Output of a DFT surrogate for known or invented materials (not calculations)

[ML-r2SCAN with HSE06 band edges] TiRe on c-BN(001) (remark: this method failed a lab check): ΦBn = 3.35 eV
[ML-r2SCAN+rVV10 with HSE06 band edges] Fm-3m Ag(110) on C2/c CaAl4O7(110), fit 2 (remark: this method failed a lab check): ΦBn = 2.59 eV
[ML-r2SCAN meta-GGA] CsTa₂NbAs₂Au₃ [No. 2]: modulus of rigidity = 21.4 GPa
[ML-r2SCAN+rVV10 with HSE06 band edges] LiYF₄ (101) with a Ru (0001) overlayer: ΦBn = 4.27 eV